Estimates, from a fitted model

For each compound: ML-estimated lattice parameter a [ångströms]; ML-estimated enthalpy of formation [eV/atom]; ML-estimated Debye temperature [K]; ML-estimated atomic volume [Å³]; ML-estimated linear thermal expansion coefficient [×10⁻⁶ K⁻¹]
CsBaYF [P4/nmm, no. 129] | 4.86 -1.54 121 44.8 28.0
NbOCl0.3Si0.7 [P4/nmm] | 3.91 -1.85 460 14.29 8.9
Ca0.76Sr0.24Ti0.4Zr0.6O3 [Pm-3m, no. 221] | 4.62 -3.55 573 12.48 9.9
Ce0.35Ho0.65 [R-3m] | 4.31 -0.06 150 32.7 9.1
Yb0.8Dy0.2AgSn [P-6m2, no. 187] | 5.29 -0.56 227 23.5 16.1
RbTeI3 [R3m, no. 160] | 10.9 -0.77 109 44.4 37.6
MgPd2Sb0.8Ga0.2 [Fm-3m, no. 225] | 7.0 -0.67 217 16.40 18.1
YOs4Sb12 [Im-3, no. 204] | 9.2 -0.23 273 23.3 9.4
MnFeW3O8 [P63mc] | 5.78 -1.95 391 11.32 6.7
MgCo3N [Pm-3m, no. 221] | 3.74 -0.22 461 10.90 11.7
Ca3Pt2Ni13 [R-3m, no. 166] | 4.90 -0.25 373 14.25 12.2
EuOs10 [Im-3, no. 204] | 8.6 0.01 342 15.34 5.3
Cs0.1K1.9RbBiCl6 [Fm-3m, no. 225] | 11.0 -1.73 160 32.7 32.4
Cs5S3 [I4/m, no. 87] | 8.2 -1.20 119 39.9 32.8
BSiO3 [R-3, no. 148] | 5.31 -2.78 690 10.60 8.0
InAuSe2 [R-3m, no. 166] | 4.75 -0.35 149 24.8 11.7
Rb2Pd0.15Sn0.85Br6 [Fm-3m, no. 225] | 11.4 -1.39 124 33.8 38.8
ordered Sr0.5Ba0.5F2 [I4/mcm, no. 140] | 6.05 -4.19 311 17.97 20.0
Al4Te5Pb [Fm-3m] | 9.0 -0.51 169 30.2 17.4
Lu4PtIn [F-43m, no. 216] | 10.9 -0.73 195 24.7 11.8
MgCr1.8Rh0.2O4 [Fd-3m, no. 227] | 8.5 -2.54 606 10.40 5.7
La3Sc2Al3O12 [Ia-3d, no. 230] | 12.0 -3.76 559 12.63 8.1
Y4AlPd [F-43m, no. 216] | 11.5 -0.53 246 26.1 12.9
As2SbTa2 [I4/mmm, no. 139] | 3.83 -0.42 292 19.33 8.2